crystal & symmetry & method & conduction spin splitting coefficient α [eV Å] \\
\hline
YAlF$_{6}$ & R$\bar{3}$m & ML-r²SCAN + SOC & 0.0000 \\
Ca$_{2}$TeO$_{5}$ & C2 & ML-r²SCAN + SOC & 0.0733 \\
Si$_{11}$H$_{16}$N$_{2}$O$_{3}$ & P$\bar{1}$ & ML-r²SCAN + SOC & 0.0000 \\
Ca$_{6}$AsN$_{2}$I$_{3}$ & C2/m & ML-r²SCAN + SOC & 0.0000 \\
Ca$_{2}$YLiTe$_{4}$ & P2/m & ML-r²SCAN + SOC & 0.0000 \\
MnTi(VO$_{4}$)$_{2}$ & C2 & ML-r²SCAN + SOC & 0.0623 \\
BaRa$_{2}$AlAt$_{4}$Pd & P1 & ML-r²SCAN + SOC & 0.2610 \\
C14H20CaO2 & Fdd2 & ML-r²SCAN + SOC & 0.0118 \\
P4Se3S3 & Pmc21 & ML-r²SCAN + SOC & 0.1601 \\
Ba$_{3}$ZrSe$_{5}$ & R3m & ML-r²SCAN + SOC & 0.0860 \\
SiOS & P21/c & ML-r²SCAN + SOC & 0.0000 \\
C8H19IAlN & P-1 & ML-r²SCAN + SOC & 0.0000 \\
C$_{12}$H$_{18}$Zn$_{3}$N$_{12}$O$_{2}$S$_{4}$ & P$\bar{1}$ & ML-r²SCAN + SOC & 0.0000 \\
RaCaFeO6 & P312 & ML-r²SCAN + SOC & 0.0652 \\
In2(O2)F4 & C2/m & ML-r²SCAN + SOC & 0.0000 \\
Cs$_{2}$Ga$_{2}$Se$_{3}$ & C2/m & ML-r²SCAN + SOC & 0.0000 \\
C7H5BrCl2 & P21/c & ML-r²SCAN + SOC & 0.0000 \\
LiCaBi & Cccm & ML-r²SCAN + SOC & 0.0000 \\
Rb$_{2}$KTlI$_{4}$ & P2/m & ML-r²SCAN + SOC & 0.0000 \\
Sr3Po2Se & P-3m1 & ML-r²SCAN + SOC & 0.0000 \\
Pb$_{4}$Ti$_{3}$GeO$_{12}$ & I4mm & ML-r²SCAN + SOC & 0.1778 \\
(C$_{2}$H$_{10}$Cl$_{2}$)(C$_{4}$H$_{2}$Te$_{4}$) & P$\bar{1}$ & ML-r²SCAN + SOC & 0.0000 \\
PbCuTe$_{2}$O$_{7}$ & Pbcm & ML-r²SCAN + SOC & 0.0000 \\
magnesium tetrachloroaluminate & P321 & ML-r²SCAN + SOC & 0.0535 \\
TeAs$_{8}$Se$_{8}$S$_{3}$ & P$\bar{1}$ & ML-r²SCAN + SOC & 0.0000 \\
Ba$_{5}$As$_{3}$O$_{12}$Cl & P6$_{3}$/m & ML-r²SCAN + SOC & 0.0000 \\
La$_{14}$MoO$_{24}$ & I4/m & ML-r²SCAN + SOC & 0.0000 \\
Be$_{3}$CeTh$_{2}$N$_{6}$ & C2/m & ML-r²SCAN + SOC & 0.0000 \\
RbGa$_{3}$S$_{5}$ & P2$_{1}$/c & ML-r²SCAN + SOC & 0.0000 \\
Rb3Li2CeCl9 & Cmm2 & ML-r²SCAN + SOC & 0.0615 \\
CsSn$_{2}$BiAsP$_{3}$O$_{16}$ & P2$_{1}$2$_{1}$2$_{1}$ & ML-r²SCAN + SOC & 0.1588 \\
Cd$_{2}$LaTaO$_{6}$ & R$\bar{3}$ & ML-r²SCAN + SOC & 0.0000 \\